These calculated values have been blurred a little, so none is exact.

For diffusion of interstitial Be in Ga₂O₃ (C2/m, monoclinic, β-phase, doubly positive), approximate r2SCAN gives the upper bound on the migration barrier (within the (2 0 -1) plane) as about 1.5 eV.
Turning to the Sn_Hf–La_Hf center in baddeleyite-type HfO₂, the approximate HSE06 binding energy (positive if they attract) (La_Hf(-1) + Sn_Hf(0) → La_Hf–Sn_Hf(-1)) amounts to -0.12 eV.
The value we adopt for the approximate HSE06 binding energy (positive if they attract) (H_i(-1) + H_i(+1) → H_i–H_i(0)) of interstitial H next to interstitial H in 4H-SiC (P63mc) is 2.27 eV.
What does approximate HSE06 + spin-orbit coupling give for the electron barrier from the first layer into the second of the InₓAl₁₋ₓN (x = 0.3125)–InₓGa₁₋ₓN (x = 0.125) heterointerface on GaN(0001)? -0.16 eV.
For a film of Al₀.₆Sr₀.₄O₁.₃ on GaN (remark: a learned potential made the glass; this method failed a lab check: barrier for electrons), approximate r²SCAN with hybrid band edges gives the electron barrier as 1.9 eV.
For reference, the approximate r2SCAN shift of the band offsets (Ge less Si0.25Ge0.75) for O as an interstitial at the interface of Ge on Si0.25Ge0.75(001) (1.59×10¹⁴ per cm²) (remark: the alloy is an ordered stand-in) is about -0.04 eV.
Applied to diffusion of interstitial Si in C (Fd3̄m, cubic, diamond-cubic, net charge 0, unpaired electrons: 2) (remark: If the spin changes on the way, to 0 unpaired electrons, the barrier in r2SCAN could be as low as 4.75 eV; If the spin changes on the way, to 0 unpaired electrons, the barrier in HSE06 could be as low as 4.83 eV, or lower if opposite spins part), approximate HSE06 gives the migration barrier (in all three dimensions) as about 6.36 eV.
Using approximate HSE06 + spin-orbit coupling, we find that the electron barrier from the first layer into the second for the AlAs–AlₓGa₁₋ₓAs (x = 0.75) heterointerface on Al₀.₂₅Ga₀.₇₅As(001) is 0.25 eV.
